(001)-oriented CaVO3 surface (Pnma), from the bulk band edges
functional: ML-HSE06
IP: 5.63 eV

(101)-oriented calcium pyrovanadate surface (P21), from the bulk band edges
functional: ML-r²SCAN
IP: 7.42 eV

(010)-oriented arsenic(V) oxide surface (Pmmn), from the bulk band edges
functional: ML-r²SCAN
IP: 9.81 eV

(10-11)-oriented Ni2NbO3N surface (R3), from the bulk band edges
functional: ML-r²SCAN
IP: 5.77 eV

(221)-oriented Ac3Si6N11 surface (P-421m), from the bulk band edges
functional: ML-r²SCAN
IP: 4.64 eV

(101)-oriented Ca2SnB2O7 surface (P-421m), from the bulk band edges
functional: ML-HSE06
IP: 7.28 eV

(001)-oriented CaNdCo2As2O10 surface (P-1), from the bulk band edges
functional: ML-r2SCAN+U
remark: 4f levels left out
IP: 6.31 eV

(112)-oriented CsBaAs surface (Pnma), from the bulk band edges
functional: ML-r2SCAN+rVV10
IP: 2.48 eV